According to ML-r2SCAN+rVV10, Cs2CaMg2SnP4 [C222] has an average LTC at 300 K excluding isotope scattering, from r2SCAN Boltzmann transport calculations of 2.20 W/m-K.
According to ML-r2SCAN+rVV10, Au2 La2 Zn1 [Immm] has a rigidity modulus of 18.5 GPa.
According to ML-r2SCAN+rVV10 with HSE06 band edges, F-43m GaP(110) on Pnma ScAlO3(001), fit 2 has a valence-band offset (film minus the substrate) of 3.06 eV.
According to ML-r2SCAN, Ca2 In2 Zn15 [R$\bar{3}$m] has a rigidity modulus of 47.6 GPa.
At the ML-HSE06 + spin-orbit coupling level, AlAs0.0625P0.9375/Si0.6875Ge0.1875Sn0.125 on GaAs(001) (remark: this method failed a lab check) shows a conduction-band offset (second layer minus the first layer) of 0.19 eV.
According to ML-r2SCAN, Y3AlAg3F15 [P2/m] (at 300 K) has a lattice thermal conductivity κ$_{pure}$ of isotopically pure material of 1.22 W/m-K.
According to ML-r2SCAN+rVV10 with HSE06 band edges, the Cu(111)/Si$_3$N$_4$(0001) (β-silicon nitride structure) interface has a φ$_{Bn}$ of 3.81 eV.
At the ML-r2SCAN level, Mg1 Ni2 P2(001) [P2/c] shows a specific surface energy of 0.97 J/m2.
According to ML-r2SCAN, Er2CrN4 [P21/m] has an electron effective mass of 1.39 m0.
According to ML-r2SCAN, Ba/Be site exchange in As1 Ba1 Be1 F1 [P4/nmm] (charge: 0) has an antisite pair formation energy (nearby sites) of 6.23 eV.
According to ML-HSE06 + spin-orbit coupling, GaAs0.0625Sb0.9375/AlAs0.75Sb0.25 on In0.75Al0.25As(001) (remark: this method failed a lab check) has a conduction-band offset (second layer minus the first layer) of -0.09 eV.
At the ML-r2SCAN level, La2 Pm1 Sn1 [P4/mmm] shows a Drude plasma energy ħΩ_p of 3.65 eV.
At the ML-r2SCAN with HSE06 band edges level, Cl on O's site in La2NiTiO6 [P21/m] (remark: further charges may be stable) shows a (+/0) defect level above the top of the valence band of 3.40 eV.
At the ML-BEEF-vdW, on RPBE's structures level, Cu2 Ga1 La1(001) [Pbcn] shows an O adsorption energy (BEEF-vdW) of -2.24 eV.
At the ML-r2SCAN+rVV10 level, Cs1 Cu1 Po1 Te3 [P2$_1$2$_1$2$_1$] shows a bulk modulus B of 19.8 GPa.
At the ML-r2SCAN+rVV10 level, Cs1 Cu1 Se1(11$\bar{2}$0) [P6$_3$/mmc] shows a specific surface energy of 0.36 J/m2.
At the ML-r2SCAN on a learned potential's paths level, Lu migration by the vacancy mechanism in Lu2O(CO3)2 [P42/m] (charge: 2, path: the easiest) shows a migration energy of 2.54 eV.
According to ML-r2SCAN, a-SiO$_2$-MgO-TiO$_2$ (molar ratio 78:13:9) (remark: a learned potential made the glass) has an ε$_s$ of 5.15.
According to ML-r2SCAN+rVV10, monolayer MoSi2N4 on TaC(100) has an unrelaxed separation energy per unit area of 0.48 J/m2.
At the ML-DD-RSH-CAM level, Sb on Te's site in K3LaY2Te6 [C2/m] (remark: further charges may be stable) shows a (0/-) defect level above the top of the valence band of 0.93 eV.
According to ML-r2SCAN on a learned potential's paths, O diffusion via vacancies in Cs4 Fe1 O6 Ru1 [Amm2] (ion charge: -2, path: the easiest) has a migration energy of 0.87 eV.
At the ML-r2SCAN level, Ga1 La1 O3 [Cm] shows a static relative permittivity of 24.7.
According to ML-r2SCAN, La2 N3 Sc1(0001) [P$\bar{3}$m1] (from the bulk band edges) has an IP of 2.20 eV.
According to ML-HSE06, Ni1 Sb1 Sn1 [P$\bar{6}$m2] has an estimated E$_g$ of 0.00 eV.